## Pt2In2Te5 in C2, (001) surface
an ML model of the study of adsorption in HSE06+D4 (starting from r²SCAN's structures) results
E<sub>ads</sub> of CH<sub>3</sub> (HSE06+D4): 0.85 eV

## Hf<sub>4</sub>HN in Cmmm
ML-r²SCAN+rVV10 results
predicted energy gap: 0.00 eV

## Sc<sub>2</sub>Pt contact on diamond(001)
ML-r²SCAN with HSE06 band edges results
remark: this method failed a lab check
barrier height Φ<sub>Bn</sub>: 4.12 eV

## Mn4GaSnAu18 in Pm
ML-r²SCAN results
enthalpy of formation: -0.13 eV per atom

## ordered MgIn<sub>0.5</sub>Al<sub>0.5</sub>(10-11) slab in P6<sub>3</sub>/mmc
ML-RPBE results
ΔE_C (RPBE): 3.18 eV

## BaSr<sub>2</sub>Co<sub>9</sub>Ge<sub>6</sub> in Pmmm
ML-r²SCAN, quasi-harmonic to first order results
α<sub>V</sub>/3 at 300 K (r2SCAN): 13.8 10⁻⁶/K

## Rb<sub>2</sub>NpPuS<sub>4</sub> in P2/m
ML-r²SCAN+rVV10 results
bulk modulus: 45.1 GPa

## Zn5I6Br4 in C222
ML-r²SCAN and r²SCAN+rVV10 results
static dielectric constant ε<sub>0</sub>: 5.83

## MgBe<sub>2</sub>Sc<sub>2</sub>C<sub>2</sub>O<sub>10</sub> in P2<sub>1</sub>/c, temperature: 300
ML-r²SCAN results
isotopically pure average lattice thermal conductivity at 300 K (r2SCAN, BTE): 8.6 W m⁻¹ K⁻¹

## CaSr<sub>2</sub>O<sub>4</sub> in Pbcm
ML-HSE06 results
predicted energy gap: 4.83 eV

## ZnSe/AlAs heterojunction on ZnTe(001)
ML-HSE06 + spin-orbit coupling results
remark: this method failed a lab check
valence band offset of the first layer with respect to the second layer: -0.38 eV

## BaHf<sub>0.25</sub>Sn<sub>0.75</sub>O<sub>3</sub>/Ba<sub>0.5</sub>Ca<sub>0.5</sub>SnO<sub>3</sub> heterojunction on BaHf<sub>0.25</sub>Sn<sub>0.75</sub>O<sub>3</sub>(001)
an ML model of a dielectric-dependent hybrid + spin-orbit coupling results
remark: this method failed a lab check
conduction band offset of the second layer with respect to the first layer: -1.06 eV

## Fr<sub>6</sub>Ga<sub>2</sub>SnTe<sub>7</sub> in R3c, 300 K
ML-r²SCAN+rVV10 results
lattice thermal conductivity without isotope scattering: 0.240 W m⁻¹ K⁻¹

## 2L-ScAgP<sub>2</sub>Te<sub>6</sub>
ML-r²SCAN+rVV10 results
remark: this method failed a lab check
work of adhesion: 0.283 J m-2

## Si<sub>0.9</sub>La<sub>0.1</sub>O<sub>1.42</sub>N<sub>0.35</sub> on a Si substrate
ML-r²SCAN with hybrid band edges results
remark: a learned potential made the glass; this method failed a lab check
ΔE<sub>c</sub> (insulator relative to the semiconductor): 2.52 eV

## amorphous Sc46Se38Ti16 oxynitride with 40% N
ML-r²SCAN results
remark: a learned potential made the glass
energy of formation: -2.00 eV per atom